ZnS(110) covered by ScPd₂Ga; ML-r²SCAN; interfacial energy σ: -0.05 J/m²